TlPd2S3 (P-3m1) by ML-r2SCAN -> bulk elastic modulus 31.1 GPa